crystal, method, remark, work of separation per unit area [J/m2]
InSe(0001) (P6₃/mmc)/cubic Y₂O₃(110), ML-r2SCAN+rVV10, this method failed a lab check, 0.36
tetragonal WSi₂(001)/monoclinic ScNbO₄(010), ML-r2SCAN+rVV10, this method failed a lab check, 1.55
"tetragonal HgCdTe₂(001) [zincblende (100)]/orthorhombic Nb₅B₆(010), coincidence cell 2", ML-r2SCAN+rVV10, this method failed a lab check, 2.42
"orthorhombic Sn₂S₃(001)/cubic Si(110), coincidence cell 2", ML-r2SCAN+rVV10, this method failed a lab check, 1.12
"trigonal CaMg₂Sb₂(0001)/cubic GaP(111)A, coincidence cell 2", ML-r2SCAN+rVV10, this method failed a lab check, 1.09
"orthorhombic MoP₂(010)/orthorhombic GeSe(100), coincidence cell 2", ML-r2SCAN+rVV10, this method failed a lab check, 0.46
Pnnm Ti2Se(010) on F-43m GaP(100), ML-r2SCAN+rVV10, this method failed a lab check, 2.58
monoclinic Lu₂SiO₅(201̄)/tetragonal LaSF(001), ML-r2SCAN+rVV10, this method failed a lab check, 0.97
"trigonal BeF₂(101̄1)/cubic GaP(110), coincidence cell 2", ML-r2SCAN+rVV10, this method failed a lab check, 0.53
trigonal Ta₂C(0001)/tetragonal BaWO₄(001), ML-r2SCAN+rVV10, this method failed a lab check, 1.86
"Fm-3m KCl(100) on Fm-3m CaF2(110), fit 2", ML-r2SCAN+rVV10, this method failed a lab check, 0.37
rhombohedral RbTbS₂(0001)/trigonal Te(101̄0), ML-r2SCAN+rVV10, this method failed a lab check, 0.30